Estimated by a model fitted to DFT

crystal  theory  remark  work of separation [J/m²]
CrB-type TaB (010) covered by cubic La (100)  surrogate r2SCAN+rVV10  -  3.39
hexagonal WC (101̄1) covered by tetragonal CuAl₂ (101)  surrogate r2SCAN+rVV10  -  3.52
cubic GaSb (110) covered by hexagonal V₂AlC (0001)  surrogate r2SCAN+rVV10  this method failed a lab check: work of separation  2.78
hexagonal MoC (112̄0) covered by cubic ThN (111)  surrogate r2SCAN+rVV10  -  3.73